Compound; Space group; System; Method; Remark; Result
amorphous 38.6MgO·36.4HfO2·13.6Nb2O5·11.4ZrO2; -; -; ML-r2SCAN with HSE06's shift; "a learned potential made the glass; this method failed a lab check"; estimated Eg (Tauc) 4.5 eV
amorphous Ca85P10Ba5; -; -; ML-r²SCAN; a learned potential made the glass; gravimetric density 2.0 g/cc
interface of In0.3125Al0.3125Ga0.375As0.625Sb0.375 with Al0.8125Ga0.1875As0.4375Sb0.5625 on a (001) GaSb substrate; -; -; ML-HSE06 with spin–orbit coupling; this method failed a lab check; CBO (Al0.8125Ga0.1875As0.4375Sb0.5625 − In0.3125Al0.3125Ga0.375As0.625Sb0.375) 0.5 eV
Al3Br2O3F; #2; (010) surface plane; ML-r²SCAN; -; surface formation energy 0.1 J/m2
La2Cu3; #64; -; ML-r²SCAN; -; G 13 GPa
Sn (tin); #166; dilute Ir dopant; ML-r2SCAN+rVV10; -; enthalpy of solution from the pure element 1.0 eV
TiTaVO6; #113; -; ML-r²SCAN; -; mh* 11 m0
CaZr2TeO8; #65; N(O) center; ML-DD-RSH-CAM; further charges may be stable; (+/0) thermodynamic transition level above the valence band edge 2.1 eV
amorphous Ge19As12Te69; -; -; ML-r2SCAN+D3; a learned potential made the glass; E_form 0.1 eV atom⁻¹
Cu3AsS; #160; (0001) surface plane; ML-r2SCAN+rVV10; -; work function 5.3 eV
amorphous 79.5SiO2·16.3Ta2O5·4.2Al2O3; -; -; ML-r2SCAN+rVV10; a learned potential made the glass; gravimetric density 3.7 g/cc
RbCaSb; P4/nmm; (001) surface, from the bulk band edges; ML-r²SCAN; -; E_vac − E_VBM 2.7 eV
ordered Ga0.75Al0.25As; #215; Mn(Ga) center, in the growth that favours it most; ML-r2SCAN+rVV10 with HSE06 band edges; further charges may be stable; defect formation energy E^f for a mid-gap Fermi level 0.4 eV
CaAu6Si2; #2; -; ML-r²SCAN; -; incompressibility 102 GPa
amorphous Ge7Se50S43; -; -; ML-r2SCAN+rVV10; a learned potential made the glass; modulus of elasticity 11 GPa
B2MgTiO4; #15; -; ML-HSE; -; estimated band gap 1.8 eV
CuLaFeO4; #1; (1-10) surface plane; ML-r2SCAN+U; -; surface formation energy 1.1 J/m2
YCuOSe; P4/nmm; Ga on Cu's site; ML-HSE; further charges may be stable; (+/0) thermodynamic transition level above the valence band edge 1.2 eV
KCd2Zn2P3; #166; -; ML-r²SCAN; -; mh* 0.5 m0
VIr on an InGaP2 (110) substrate; -; -; ML-r2SCAN with HSE06 band edges; this method failed a lab check; n-type barrier height 0.8 eV
Sc2CrCo3; #194; -; ML-r²SCAN; -; estimated band gap 0.0 eV
BeCd3As4O14; R-3m; (11-20) surface; ML-r²SCAN; -; E_vac − E_VBM 6.9 eV
cubic double perovskite BYNO; -; (311) surface plane; ML-r²SCAN; -; surface formation energy 1.3 J/m2
K2TlInI4; #10; -; ML-HSE; -; electronic contribution to the dielectric constant 4.0